According to ML-r2SCAN, the (01-12) surface plane of rhombohedral Al<sub>2</sub>Ti<sub>5</sub>N<sub>3</sub> (R-3m) has a WF of 3.71 eV.